These calculated values have been blurred a little, so none is exact

compound & system & method & transition level above valence band (+2/+1) [eV] \\
\hline
4H-SiC & F on C's site next to Sc on Si's site & approximate HSE06 & 1.74 \\